# Approximate values from a learned model for known or invented materials

Calculations on Zn4B6O12S (space group P3_1, No. 144) with ML-r²SCAN yield a polaron binding energy E_pol (electron) of 148 meV.
Calculations on Ba4Ca2Np2Te3O14 (space group P-1) (at 300 K) with ML-r²SCAN yield a heat-capacity-weighted anharmonic linewidth (% of frequency) of 4.83.
Calculations on Li2SiP5 (space group I4/mcm) with ML-r²SCAN yield a cohesion energy of 3.49 eV per atom.
With ML-HSE, we obtain for Mg2HgZn2S5 (space group C2, No. 5) a volume of 22.3 Å³ per atom.
Calculations on Ta2Rh9Zn (space group P4/mmm, No. 123) with ML-r²SCAN yield a hyperbolic spectral bandwidth Δ(ħω) of 0.000 eV.
Calculations on Na2ErRhO4 (space group P-3m1, No. 164) with ML-r2SCAN shifted to the HSE06 gap yield a 589 nm refractive index of 2.12.
With ML-r²SCAN, we obtain for RhPdZnAl (space group P4mm, No. 99) (remark: probably metallic, and in good metals electrons carry most of the heat) a κ_min of 1.09 W/m-K.
With ML-r2SCAN+SOC, we obtain for Sr2AlIn2GaSe8 (space group Cm) a VB spin-splitting coefficient α of 0.1227 eV Å.
With ML-r2SCAN+SOC, we obtain for TiSnO3 (space group P2_1/m, No. 11) a CB spin-splitting coefficient α of 0.0000 eV Å.
With ML-r²SCAN, we obtain for Y6NiPt2 (space group P-62m, No. 189) a maximum plasma energy ħω_p of 2.71 eV.
With ML-r²SCAN, we obtain for Fr2GeO3 (space group Cmcm, No. 63) a crystal density of 6.91 g cm⁻³.
Calculations on RbGaI2 (space group R-3m, No. 166) with ML-r2SCAN shifted to the HSE06 gap+SOC yield a refractive index n_c at 589 nm of 2.20.
With ML-r²SCAN, we obtain for La2Ni3RhSn4 (space group P-4m2, No. 115) an absorptive part of the interband relative permittivity at 0.75 eV of 37.9.
With ML-r²SCAN, we obtain for MgCu4Si6 (space group I-42m) an elastic modulus c33 of 178 GPa.
With ML-r2SCAN+rVV10, we obtain for ZrRuP2 (space group C2/m, No. 12) a magnitude of the spin polarisation of the Fermi-level density of states of 1.7 %.
Calculations on InLiMn2Se4 (space group Cmcm, No. 63) with ML-r²SCAN yield a saturation magnetic polarisation J_s of 0.000 T.